Zr3Pd4Bi2Ge2 in I-42m, at 300 K by ML-r2SCAN meta-GGA → phonon thermal conductivity of the isotopically pure crystal 6 W/(m K)